K₄Ba₃Hg₂PoTeSe₃ (space group I4₁/amd, No. 141) / ML-r²SCAN+rVV10 / effective mass of holes 0.91 m_e
Bi₂Sn₄O₁₁ (space group C2/m, No. 12) / ML-HSE06 (remark: without LO-TO splitting) / maximum zone-center phonon frequency (no LO-TO splitting) 767 cm-1
ZnS2 (space group P21/c) / ML-r²SCAN / high-frequency dielectric constant ε∞ (r2SCAN) 5.88
Sc₅CuTi₂O₇S₅ (space group Pnma, No. 62) / ML-HSE06 / predicted bandgap 1.81 eV
C₉H₁₄N₂O₆ (space group P2₁, No. 4) / ML-r²SCAN+rVV10 (remark: without LO-TO splitting) / maximum zone-center phonon frequency (no LO-TO splitting) 3442 cm-1
Ti₃Hg₃IrPt₂Rh₃ (space group I4/mmm, No. 139) / ML-r²SCAN / formation enthalpy -0.58 eV atom⁻¹
amorphous 48.4Y₂O₃·43.8SiO₂·7.8Al₂O₃ / ML-r²SCAN with HSE06's shift (remark: a learned potential made the glass; this method failed a lab check) / predicted optical band gap (Tauc) 5.91 eV
cadmium chromate (space group I4₁/amd, No. 141) / ML-r²SCAN+U / static k value 10.2
amorphous Al54Y21Ta17Si8 oxide / ML-r²SCAN (remark: a learned potential made the glass) / predicted electronic band gap taking tail states into account 4.11 eV
junction between β-AlGa₀.₇₅In₀.₂₅O₃ and β-AlGa₀.₅In₀.₅O₃ grown on β-Ga₂O₃(2̄01) / an ML model of a dielectric-dependent hybrid with spin–orbit coupling (remark: this method failed a lab check) / valence band offset ΔEv (positive if lower in β-AlIn₀.₅Ga₀.₅O₃) -0.30 eV
InN(101̄0) (P6₃mc) grown on Sr₂Ge(100) (Pnma) / ML-r²SCAN+rVV10 with HSE06 band edges / valence band offset ΔEv (positive if lower in Sr₂Ge) -1.21 eV
KRhNp2S4 (space group Cmcm), (023) surface / ML-r²SCAN+rVV10 / surface formation energy 0.75 J m⁻²
CsSb(PO₄)₂ (space group P3̄, No. 147), S-on-O substitution (S_O) / ML-HSE06 (remark: further charges may be stable) / (0/+1) thermodynamic transition level above the valence band edge 1.24 eV
(0001) Mn₂CoC₃ surface (space group P6₃/mmc, No. 194) / ML-RPBE / ΔE_OH* (RPBE) -0.31 eV
Mg(0001)/AlN(101̄0) (wurtzite type) interface / ML-r²SCAN+rVV10 (remark: this method failed a lab check) / separation work 1.52 J m⁻²
strontium zirconium oxide (space group Pm3̄m, No. 221), Sr diffusion via vacancies, ion charge: 2, path: the easiest / ML-HSE06 on a learned potential's paths / migration energy barrier 2.87 eV
CuZn(110) on Nb2C(01−11) (anti-CdI2 structure) / ML-r²SCAN+rVV10 (remark: this method failed a lab check) / separation work 3.02 J m⁻²
In(110) (I4/mmm) on Sb(0001) (R3̄m), fit 2 / ML-r²SCAN+rVV10 (remark: this method failed a lab check) / ideal work of separation (W_sep) 0.57 J m⁻²
Sr4N2ICl (space group R-3m) / ML-r²SCAN+rVV10 / bulk modulus 51.3 GPa
zinc silicon phosphide (space group I4̄2d, No. 122) / ML-HSE06 / optical dielectric constant 8.9
amorphous Sr62Sb22La16 oxide / an ML model of a learned potential / volumetric mass density 4.64 g/cm³
Cs₃Na₉AlAsP₄ (space group Cc, No. 9) / ML-HSE06 / predicted bandgap 1.33 eV
Pd₆ZnBi (space group P4/mmm, No. 123) / ML-r²SCAN / formation enthalpy -0.29 eV atom⁻¹
amorphous Ti₂₉Sb₆₂Te₉ / ML-r²SCAN+rVV10 (remark: a learned potential made the glass) / Young modulus 47.2 GPa
junction between In₀.₅Al₀.₁₂₅Ga₀.₃₇₅As and Al₀.₉₃₇₅In₀.₀₆₂₅As grown on InP(001) / ML-HSE06 with spin–orbit coupling (remark: this method failed a lab check) / conduction band offset ΔEc (positive if lower in In₀.₅Al₀.₁₂₅Ga₀.₃₇₅As) 0.54 eV
C₁₂H₁₂AsBr₃N₂ (space group P1̄, No. 2) / ML-r²SCAN+rVV10 / effective mass of electrons 4.3 m_e
TiIr/Ge(111) interface / ML-r²SCAN with HSE06 band edges (remark: this method failed a lab check) / φBn 0.47 eV
Nd₃ReO₇ (space group Cmcm, No. 63) / ML-r²SCAN / orientation-averaged linear expansion coefficient α(300 K) 7.2 ppm/°C
B₂₂H₁₀Br₂I₄ (space group P1̄, No. 2) / ML-r²SCAN+rVV10 / predicted bandgap 2.93 eV
NiAl(110)/Sn-terminated CaSnO₃(010) (orthorhombic perovskite type) interface / ML-r²SCAN+rVV10 (remark: this method failed a lab check) / separation work 2.02 J m⁻²
SnTiTeO6 (space group P312), at 300 K / ML-r²SCAN / lattice thermal conductivity κ_pure of isotopically pure material 4.5 W/m·K
Bi(011̄2) (R3̄m) on ZrN(100) (Fm3̄m) / ML-r²SCAN+rVV10 (remark: this method failed a lab check) / ideal work of separation (W_sep) 1.11 J m⁻²